amorphous SiO2/HfO2 with an oxide layer of 75% Tc and 25% Y was studied in ML-r²SCAN (remark: a learned potential made the glass; this method failed a lab check; the HfO2 is largely crystalline), where its ΔVt equals -0.25 V.